Estimates from a network trained on simulations for possibly hypothetical materials (not first-principles results):

Within ML-HSE06, a (001)-oriented surface of As2Ba4O (Cmce) (from the bulk band edges) is found to have an ionization energy of 2.89 eV.
A (001)-oriented surface of Mg5O6V (P4/mmm) (from the bulk band edges) was studied in ML-r2SCAN, where its ionization energy equals 2.19 eV.
LiGaAl2O5 (Ima2) was studied in ML-r2SCAN, where its estimated E_g equals 4.21 eV.
A neutral Fe-site vacancy in Fe2SiV (I4/mmm) (Fe-rich) was studied in ML-r2SCAN, where its formation energy equals 1.18 eV.
Within ML-r2SCAN, the a-SiO2/a-HfO2 interface with Ca–Dy oxide interlayer (cation ratio 50:50) (remark: a learned potential made the glass; this method failed a lab check; the HfO2 is largely crystalline) is found to have a ΔVt of -0.663 V.
Within ML-r2SCAN, a (001)-oriented surface of AgCr2MnO8 (C2/m) is found to have an E_surf of 0.32 J m⁻².
AuIn2(111)/1L GaTe was studied in ML-r²SCAN+rVV10 with HSE06 band edges (remark: this method failed a lab check), where its electron injection barrier equals 0.59 eV.
Within ML-r2SCAN, InNa26O32Sb7 (R-3) is found to have a K_0 of 78 GPa.
HMgNa2O5P (P2_1/c) was studied in ML-r2SCAN, where its m_h* equals 11.2 m₀.
MgSb2O6 (P42/mnm) was studied in ML-r2SCAN, where its optical dielectric constant calculated with r2SCAN equals 3.85.
Within ML-r²SCAN+rVV10, a-InGeGaOx (In:Ge:Ga = 63:30:7) (remark: a learned potential made the glass) is found to have an E of 99 GPa.
BaMo2O4(PO4)2 (P21/c) was studied in ML-r2SCAN, where its K_0 equals 58 GPa.
Within ML-r2SCAN, Ru in the Ta matrix (T = 900 K) is found to have a grain boundary segregation free energy of -0.43 eV.
BaBr6Cs2Pb (P2_1/c) was studied in ML-r²SCAN+rVV10, where its m_h* equals 2.03 m₀.
A (001)-oriented surface of LaPPd (Pnma) was studied in ML-r2SCAN, where its work function Φ equals 2.91 eV.
Fd-3m MgIn2S4(100) on F-43m CuI(110) was studied in ML-r²SCAN+rVV10 with HSE06 band edges, where its hole barrier from the film into the substrate equals -1.87 eV.